Estimates, from a fitted model

Columns: ML-estimated lattice constant c [angstroms]; ML-estimated volume per atom V₀ [Å³]
R-3m Ba3Ge2S2 = 16.21 30.9
P31 RbScF4 = 8.46 16.51
P-3m1 Te2Pd0.92Se0.08 = 7.02 24.2
P-62m GdPRu = 4.943 17.89
P4/nmm BiCeF0.31O0.69S2 = 14.99 21.9
P4/mbm Ta2Ru6C5 = 4.497 11.02
P-3m1 CrKTe2 = 17.46 28.8
P-3m1 CsK2P2S8Yb = 9.96 27.0
P6_3/mmc AlMgRu = 9.19 15.61
P6_3/mmc Ca3Ge2KO9 = 10.75 14.63
P-3m1 Nd2S0.95Cr0.05O2 = 6.86 18.25
R-3m Ti2S0.1Se1.9Sn = 18.89 19.47
P6_3/mmc Zr3Co0.9Fe0.1 = 6.09 19.81
I4/mcm B2Fe4GeO = 10.12 10.01
P-62m Ba3Ge4O23Ta6 = 9.24 14.33
I4/m K9NdTe6 = 9.58 40.6